Surrogate-model predictions

Compound & Theory & Remark & Interfacial work of separation [J/m²] \\
\hline
tetragonal Ni3P (110)/tetragonal MnPd (001) & ML-estimated r2SCAN+rVV10 & - & 3.31 \\
tetragonal Mo5Ge3 (101)/monoclinic TaSe3 (001) & ML-estimated r2SCAN+rVV10 & - & 1.91 \\
CsCl-type NdCd (110)/cubic PbTe (110) & ML-estimated r2SCAN+rVV10 & this method failed a lab check: work of separation & 1.24 \\
Pna21 CdP2(110) on C2/c LaNbO4(010) & ML-estimated r2SCAN+rVV10 & - & 0.62 \\
hexagonal TaSi2 (0001)/cubic CoGa (110) & ML-estimated r2SCAN+rVV10 & - & 3.76 \\
cubic Nb3Ge (100)/cubic RbI (100) & ML-estimated r2SCAN+rVV10 & this method failed a lab check: work of separation & 0.82 \\
R-3c AlF3(01-12) on C2/m HgCdO2(11-1) & ML-estimated r2SCAN+rVV10 & - & 0.51 \\
P4/mmm NbRu(111) on Pnma IrSi(101) & ML-estimated r2SCAN+rVV10 & - & 4.38 \\
Pm-3m PrMg(110) on P21/c LaTaO4(100) & ML-estimated r2SCAN+rVV10 & this method failed a lab check: work of separation & 1.29 \\
P63/mmc Li3P(0001) on R-3m GaGeTe(0001) & ML-estimated r2SCAN+rVV10 & - & 0.37 \\
rhombohedral Ni3S2 (10-11)/tetragonal SrTiN2 (001) & ML-estimated r2SCAN+rVV10 & this method failed a lab check: work of separation & 1.64 \\
tetragonal Pd4S (100)/tetragonal BaSrTi2O6 (100) [perovskite (110)] & ML-estimated r2SCAN+rVV10 & this method failed a lab check: work of separation & 1.22 \\
cubic ZrMo2 (111)/orthorhombic ScGe (010) & ML-estimated r2SCAN+rVV10 & - & 3.45 \\
Mn5Si3-type Y5Si3 (10-10)/CrB-type TaB (001) & ML-estimated r2SCAN+rVV10 & - & 3.67 \\
cubic LaS (100)/anti-ThCr2Si2-type La2BiO2 (101) & ML-estimated r2SCAN+rVV10 & - & 1.17 \\
Li (110)/X2 oxyorthosilicate-type Y2SiO5 (001) stack & ML-estimated r2SCAN+rVV10 & this method failed a lab check: a work of adhesion's change between two substrates & 1.33 \\